Machine-learning estimates for possibly hypothetical materials:

Compound, Space group, System, Functional, Result
Nb3Nd2La4Rb3O18, P-1, for T = 300 K, ML-r2SCAN meta-GGA, frequency below which heat is carried (90%) 128 cm-1
Sn5Zn3Ba3P3O12F15, C222, -, ML-r2SCAN with spin–orbit coupling, valence spin splitting coefficient α 0.0766 eV Å
PdTiSb, P-62m, -, ML-r2SCAN meta-GGA, elastic constant (C12) 103 GPa
ZnAu2Cu, P4/mmm, -, ML-r2SCAN meta-GGA, vibrational free energy (50 K) 18.5 meV/atom